According to ML-DD-RSH-CAM, a Sn substitutional on In (Sn_In) in In2GeS4 (#62) (remark: further charges may be stable) has a transition level above valence band (+1/0) of 1.07 eV.

According to ML-r²SCAN, a-ZrSi (atomic ratio Zr:Si = 40:60) (remark: a learned potential made the glass; the modulus is about 15% above a fully relaxed glass's) has a Young's modulus of 137 GPa.

According to ML-r²SCAN, Zr3N4 (#63) has a bulk modulus of 227 GPa.

According to ML-HSE06, Sn on Gd's site in Gd4Sn3O12 (P1) (remark: further charges may be stable) has a transition level above valence band (+1/0) of 3.51 eV.